Estimated by a model fitted to DFT

compound	method	remark	work of interfacial separation [J/m^2]
Fm-3m NiSi2(110) on Fm-3m BaF2(111)	ML-predicted r2SCAN+rVV10	this method failed a lab check: work of separation	0.4
titanium disilicide (111) [Fddd]/orthorhombic molybdenum diphosphide (010) junction	ML-predicted r2SCAN+rVV10	-	1.8
hexagonal niobium nitride (10-12)/tetragonal barium titanate (110) junction	ML-predicted r2SCAN+rVV10	this method failed a lab check: work of separation	3
cubic cobalt disilicide (110)/cubic Li$_{2}$AgSb(110) junction	ML-predicted r2SCAN+rVV10	this method failed a lab check: work of separation	1.7
hexagonal tantalum disilicide (10-10)/hexagonal Ta$_{4}$AlC$_{3}$(0001) junction	ML-predicted r2SCAN+rVV10	-	4.1
hexagonal molybdenum phosphide (10-11)/tetragonal Ba$_{2}$ZnN$_{2}$(101) junction	ML-predicted r2SCAN+rVV10	this method failed a lab check: work of separation	1.3
I4/mmm TaNi2(001) on P63/mmc Ti(0001)	ML-predicted r2SCAN+rVV10	-	4.8
cubic SrHg(100)/orthorhombic Y$_{3}$Ge$_{5}$(011) junction	ML-predicted r2SCAN+rVV10	-	2